Estimates, from a fitted model

For each compound: ML-estimated heat conductivity [W/(m K)]; ML-estimated Debye temperature [K]; ML-estimated enthalpy of formation [eV/atom]; ML-estimated melting temperature [K]
MgSb3 4.90 196 -0.20 774
Sr4GdB3O10 1.53 408 -3.25 1780
Zr1.12Ir0.9604Co0.0196Sb0.9 7.8 292 -1.01 2105
NaGaSe2 1.62 207 -1.02 1042
ScClO 8.3 358 -3.34 1757
BaCr2SiSe6 0.81 226 -1.03 1393
PrH3 4.58 392 -0.60 1357
Sr(MnSb3)4 2.27 232 -0.25 1029
tetragonal LaAsSO (P4/nmm, No. 129) 2.48 275 -2.34 1519
Ba0.95Te2Cd0.05 0.88 169 -1.33 1312
YMn0.74Ga0.26O3 2.70 504 -3.04 1973
Cd0.15Zn0.85Te (F-43m) 3.80 210 -0.58 1385
tetragonal HfSnO4 (I41/amd, No. 141) 11.3 466 -2.90 2388
Nb6Te4SGeC 2.26 251 -0.62 1721
Zr0.83Ti0.17CoP 6.5 524 -1.15 1998
Fe0.495Mn0.055Li0.4InSe2 1.58 203 -0.68 1106